## PbGa2SiO6 (C2/c), at 300 K
ML-r2SCAN results
isotopically pure κ_ph: 1.6 W/m-K

## MnZnCoF6 (P-31c), T/K = 300
ML-r2SCAN+U results
isotopically pure κ_ph: 4 W/m-K

## La2RhTiO6 (Pnma), at 300 K
ML-r2SCAN results
isotopically pure κ_ph: 4 W/m-K

## BeGa2SnN4 (I-42m), temperature: 300
ML-r2SCAN+rVV10 results
average LTC at 300 K excluding isotope scattering, from r2SCAN Boltzmann transport calculations: 61 W/m-K

## La4In2Co2Ag2O13 (P-43m), at 300 K
ML-r2SCAN+U results
isotopically pure κ_ph: 2.1 W/m-K

## BeSb2 (P4_12_12)
ML-r2SCAN+rVV10 results
average LTC at 300 K excluding isotope scattering, from r2SCAN Boltzmann transport calculations: 17 W/m-K

## FeSiHgAs4P2 (P-1)
ML-r2SCAN results
average LTC at 300 K excluding isotope scattering, from r2SCAN Boltzmann transport calculations: 4 W/m-K

## Li3V5O14 (P-1), temperature: 300
ML-r2SCAN+rVV10 results
average LTC at 300 K excluding isotope scattering, from r2SCAN Boltzmann transport calculations: 2.0 W/m-K

## MnZn3SeS3 (Cc), at 300 K
ML-r2SCAN results
isotopically pure κ_ph: 16 W/m-K

## Cs2NaP3O9 (P213), temperature: 300
ML-r2SCAN results
average LTC at 300 K excluding isotope scattering, from r2SCAN Boltzmann transport calculations: 0.5 W/m-K

## BaC3 (P-421m)
ML-r2SCAN results
average LTC at 300 K excluding isotope scattering, from r2SCAN Boltzmann transport calculations: 6 W/m-K

## ThFeO3 (Pnma), at 300 K
ML-r2SCAN+U results
isotopically pure κ_ph: 4 W/m-K

## Pm3YSe3O3 (C2/c), T/K = 300
ML-r2SCAN results
isotopically pure κ_ph: 4 W/m-K

## GaSi4H3Se (P2_1/m), T/K = 300
ML-r2SCAN results
isotopically pure κ_ph: 7 W/m-K

## Ba4Ho2Mg3Zr4O18 (C2), T/K = 300
ML-r2SCAN results
isotopically pure κ_ph: 2.7 W/m-K

## Ag2Ga2TeSe3 (C2), T/K = 300
ML-r2SCAN results
isotopically pure κ_ph: 0.7 W/m-K

## AgCdAlTeSe2 (C222_1), T/K = 300
ML-r2SCAN results
isotopically pure κ_ph: 1.0 W/m-K

## Rb6MgP9S4 (Pc)
ML-r2SCAN results
average LTC at 300 K excluding isotope scattering, from r2SCAN Boltzmann transport calculations: 0.3 W/m-K

## MgAl8Zn7Sb8Te8 (P1), temperature: 300
ML-r2SCAN results
average LTC at 300 K excluding isotope scattering, from r2SCAN Boltzmann transport calculations: 10 W/m-K

## ZnFeMoO4 (Pbcn), T/K = 300
ML-r2SCAN+U results
isotopically pure κ_ph: 8 W/m-K

## BaCu6Te3Se (P-4), T/K = 300
ML-r2SCAN+rVV10 results
isotopically pure κ_ph: 0.7 W/m-K

## Cs3Rb3Sn3Os3O17 (P-1), T/K = 300
ML-r2SCAN results
isotopically pure κ_ph: 1.3 W/m-K

## LiLa4CoO8 (Cmmm)
ML-r2SCAN results
average LTC at 300 K excluding isotope scattering, from r2SCAN Boltzmann transport calculations: 3 W/m-K

## Au3PSe4 (P-3m1)
ML-r2SCAN+rVV10 results
average LTC at 300 K excluding isotope scattering, from r2SCAN Boltzmann transport calculations: 0.9 W/m-K

## MgBe4TeSe4 (I-4)
ML-r2SCAN+rVV10 results
average LTC at 300 K excluding isotope scattering, from r2SCAN Boltzmann transport calculations: 28 W/m-K

## In2AlP3 (P3m1), temperature: 300
ML-r2SCAN results
average LTC at 300 K excluding isotope scattering, from r2SCAN Boltzmann transport calculations: 37 W/m-K

## VCeAsO6 (P-31c), T/K = 300
ML-r2SCAN+U results
isotopically pure κ_ph: 6 W/m-K

## CsYVCl6 (P312), T/K = 300
ML-r2SCAN+U+rVV10 results
isotopically pure κ_ph: 1.0 W/m-K

## CoAsTe (P2_13)
ML-r2SCAN results
average LTC at 300 K excluding isotope scattering, from r2SCAN Boltzmann transport calculations: 18 W/m-K

## SrAl2Te4 (Amm2), T/K = 300
ML-r2SCAN+rVV10 results
isotopically pure κ_ph: 1.5 W/m-K

## Hf6Si2Mo2Se17S3 (Imm2), T/K = 300
ML-r2SCAN+rVV10 results
isotopically pure κ_ph: 4 W/m-K

## Cs3Hg2CdF9 (P-3m1), at 300 K
ML-r2SCAN results
isotopically pure κ_ph: 0.9 W/m-K